# Surrogate-model predictions for real and hypothetical materials (not calculations)

compound, space group, functional, vacuum work function [eV]
cubic Cu2GaMg(110), Fm-3m, ML-r2SCAN, 4.18
monoclinic Fe2LiMnO4(001), C2/m, ML-r2SCAN, 2.81